Crystal & Symmetry & Case & Method & Result \\
\hline
Cu2CdGeTeSe3 & Cm, #8 & (001) surface & ML-RPBE & C adsorption energy (RPBE) 4.65 eV \\
HfSc2Ge2 & P4/mbm, #127 & (211) surface & an ML model of the study of adsorption in HSE06+D4 (starting from r2SCAN's structures) & NH adsorption energy (HSE06+D4) -2.50 eV \\